Estimates for ideal, clean interfaces

| Compound | Method | Remark | Interfacial work of separation [J/m^2] |
|---|---|---|---|
| ZnTiO3(0001)/Re(0001) interface | ML-estimated r²SCAN+rVV10 | this method failed a lab check: a work of adhesion's change between two substrates | 1.34 |
| bcc Mo(100) deposited on hexagonal NiSb(10-10) | ML-estimated r²SCAN+rVV10 | - | 3.12 |